# Learned estimates of DFT results for possibly hypothetical materials (not calculations)

When ordered LiIn$_{0.75}$Al$_{0.25}$S$_2$ [Fdd2] is calculated with ML-r2SCAN+rVV10, the bulk modulus is 40.8 GPa.

We ran ML-DFT (r2SCAN) on In$_6$NiSr [R$\bar{3}$m] and found that its bulk modulus is 50.3 GPa.